Surrogate-model predictions

| Crystal | Symmetry | System | Functional | Remark | Result |
|---|---|---|---|---|---|
| wurtzite GaN | - | complex of a Lu-on-Ga substitution and a Cd-on-Ga substitution | ML-predicted HSE06 | shallow levels aren't counted | transition level above valence band (+1/0) 0.01 eV |
| wurtzite AlN | P63mc | complex of a Zr-on-Al substitution and an O-on-N substitution | surrogate HSE06 | shallow levels aren't counted | transition level above valence band (0/-1) 4.83 eV |
| monoclinic ZrO2 | P21/c | Ba on Zr's site next to Ga on Zr's site | surrogate HSE06 | shallow levels aren't counted | transition level above valence band (0/-1) 0.84 eV |
| HfO2 | Pca21 | complex of Ni in an interstitial position and a F-on-O substitution | estimated HSE06 | shallow levels aren't counted | transition level above valence band (+2/+1) 2.98 eV |